Predictions of a model fitted to DFT for known or invented materials (not simulated directly)

ML-r2SCAN meta-GGA run on Sn₂Al₂Cd₃SiN₈ (Pc, #7), (010)-oriented surface finished: valence band maximum below the vacuum level = 5.15 eV
ML-r²SCAN+rVV10 run on AlInMg₂F₈ (C2/m, #12), (20-1)-oriented surface finished: valence band maximum below the vacuum level = 6.39 eV
ML-r²SCAN+rVV10 run on ReBa₃N₄H (I4/mcm, #140), (103)-oriented surface finished: valence band maximum below the vacuum level = 2.38 eV
ML-r²SCAN+D4 run on SbCO₃ (P2₁/c, #14), (010)-oriented surface finished: valence band maximum below the vacuum level = 6.43 eV
ML-r2SCAN meta-GGA run on CsGeH₃ (Pnma, #62), (210)-oriented surface finished: valence band maximum below the vacuum level = 4.45 eV
ML-r2SCAN meta-GGA run on TaHoEu₂O₆ (P2₁/c, #14), (110)-oriented surface (remark: 4f levels left out) finished: valence band maximum below the vacuum level = 2.03 eV
ML-r2SCAN meta-GGA run on Ca2MnPd2O7 (P-421m), (101) surface finished: valence band maximum below the vacuum level = 4.72 eV
ML-r2SCAN meta-GGA run on WGaBaKO₆ (P4/nmm, #129), (111)-oriented surface finished: valence band maximum below the vacuum level = 5.09 eV
ML-r2SCAN meta-GGA run on AlK₃O₃ (C2/m, #12), (31-2)-oriented surface finished: valence band maximum below the vacuum level = 3.04 eV
ML-r2SCAN meta-GGA run on ZnAl₆Mg₂O₁₂ (P312, #149), (11-22)-oriented surface finished: valence band maximum below the vacuum level = 6.22 eV
ML-r²SCAN+rVV10 run on SnGe₂Sb₆N₁₂ (C2/m, #12), (010)-oriented surface finished: valence band maximum below the vacuum level = 4.82 eV
ML-r²SCAN+rVV10 run on C₂₀H₁₄S₂ (P-1, #2), (01-1)-oriented surface finished: valence band maximum below the vacuum level = 4.89 eV